Estimates, from a fitted model

For each compound: ML-estimated band gap [electronvolts]; ML-estimated indentation hardness [GPa]; ML-estimated modulus of compression [GPa]; ML-estimated coefficient of linear thermal expansion [10⁻⁶/K]; ML-estimated T_m [kelvin]
Na3Sb0.25As0.75S4 | 2.94 1.1 24.4 32.2 889
BaAgPSe$_4$ | 2.40 1.8 29.5 15.2 1066
Mg$_{0.68}$Mn$_{0.32}$GeN$_2$ | 3.12 12 157 4.4 1674
Li$_2$ZrZnS$_4$ | 2.40 2.9 52 16.4 1377
B$_{1.25}$CuO$_{10}$Sm$_{3.75}$Y | 2.59 9 142 8.3 1982
As$_8$Sb$_{1.8}$Bi$_{0.2}$S$_{15}$ | 1.93 0.63 20.3 21.3 668
Cu$_{11}$V$_6$Se$_{26}$ | 0.77 2.4 27.0 14.1 930
Sr$_5$Sb$_4$O$_{15}$ | 4.27 9 146 10.3 1936